Surrogate-model predictions

Formula  Method  Remark  Work of separation [J/m²]
Cs2P3(111) covered by ThNi2(0001)  ML-estimated r2SCAN+rVV10  this method failed a lab check: work of separation  1.1
LaOF(001) covered by Cs2O(10-14)  ML-estimated r2SCAN+rVV10  -  1.12
Tl(0001)/Cu2O(111) interface  ML-estimated r2SCAN+rVV10  this method failed a lab check: a work of adhesion's change between two substrates  1.22
Fm-3m ScSb(100) on Pm-3m CoAl(110)  ML-estimated r2SCAN+rVV10  -  2.11
LuPd(111) covered by VP(10-10)  ML-estimated r2SCAN+rVV10  -  2.8
Ti3Al(10-10) covered by Pt(100)  ML-estimated r2SCAN+rVV10  -  6.36
Nb2O5(100) covered by RuB2(001)  ML-estimated r2SCAN+rVV10  this method failed a lab check: work of separation  1.85
Fe(110) covered by PtSi(011)  ML-estimated r2SCAN+rVV10  -  3.36
TaAs2(20-1) covered by HfGe2(010)  ML-estimated r2SCAN+rVV10  -  2.31
RuAl(111) covered by Nb3Te4(10-10)  ML-estimated r2SCAN+rVV10  -  3.4
TaGe2(0001) covered by TaN(10-10) (P-6m2)  ML-estimated r2SCAN+rVV10  -  1.89
Nb4O5(201) covered by Ti5Si4(100)  ML-estimated r2SCAN+rVV10  -  2.72